A machine-learned model estimated all of the following values to approximate the stated functional; they are not calculations or measurements. Some random noise has been added.

The predicted binding energy Eb (positive if bound) for neutral pair from neutral constituents for As on Cu's site next to Si on O's site in Cu2O (Pn-3m), using surrogate HSE, is 1.4 eV.
Density functional theory with surrogate HSE puts the binding energy (positive if they attract) (between neutral defects) for Bi_N-Ga_B in h-boron nitride (P63/mmc, no. 194) at about 2.1 eV.
Evaluating the binding energy for neutral defects (positive = bound) for C on O's site next to interstitial Co in α-Al2O3 (R-3c) with surrogate HSE gives 6.4 eV.
Our surrogate HSE estimate of the association energy (positive means attraction) for neutral defects for a defect pair of an interstitial Mn atom and an As-for-N substitution (Mn_i–As_N) in sinoite (Si2N2O) is about 1.0 eV.
What does surrogate HSE give for the Eb for neutral defects (energy released on pairing) of interstitial Ag next to interstitial Mo in bixbyite In2O3 (Ia-3)? about -0.1 eV.
Note on an interstitial Al atom adjacent to a vacant N site in c-boron nitride: complex binding energy for neutral pair from neutral constituents (positive means attraction) with surrogate HSE is about 4.99 eV.
The surrogate HSE result for the binding energy (positive means attraction) for neutral defects of interstitial Al next to interstitial Cr in 2H-WSe2 (P63/mmc) is about 0.35 eV.
Based on surrogate HSE, the pair binding energy for neutral defects (positive means attraction) for the C–Au complex (C(i)–Au(i)) in AlAs is estimated at about 1.3 eV.
For a defect pair of Ca at the La position and the Nb interstitial in rhombohedral lanthanum aluminate, the surrogate HSE Eb for neutral pair from neutral constituents (positive = bound) is 5.8 eV.
Within surrogate HSE, the binding energy (positive if they attract) (between neutral defects) for substitutional phosphorus neighboring substitutional vanadium in C (Fd$\bar{3}$m) comes to about 1.4 eV.
Evaluating the binding energy (positive if they attract) (between neutral defects) for a Cl–Se defect pair (Cl_i–Se_S) in cubic zinc sulfide with surrogate HSE gives 0.90 eV.
Here the binding energy for an adsorbed Cu atom next to an extra S atom on the monolayer in monolayer MoS₂ (remark: all defects neutral) is given by surrogate HSE as 1.8 eV.
For a substitutional Bi impurity at the Al site next to a substitutional Ca impurity at the Al site in zinc blende AlAs, surrogate HSE gives the binding energy (isolated defects minus complex) for neutral pair from neutral constituents as 1.7 eV.
For a Ti monovacancy neighboring a P-on-O substitution in anatase titanium(IV) oxide (I4_1/amd, #141), the pair binding energy (positive = bound) for neutral defects at the surrogate HSE level of theory is 6.4 eV.
As for the Au–C complex (AuSr–CTi) in tetragonal SrTiO3, the pair binding energy for neutral defects (positive if bound) with surrogate HSE comes out at 0.62 eV.
The surrogate HSE value of the complex binding energy (energy released on pairing) for neutral defects for the Ti(i)–Pd(Ge) pair in tetragonal germanium dioxide is 3.55 eV.
